Surrogate-model predictions

- SiO2(100) [I-42d] on top of cubic Lu2O3(110): ML-r²SCAN+rVV10 work of separation 2.36 J/m²
- hexagonal V2AlC(0001) on top of tetragonal Zr3GeO8(101): ML-r²SCAN+rVV10 (remark: this method failed a lab check: work of separation) work of separation 2.91 J/m²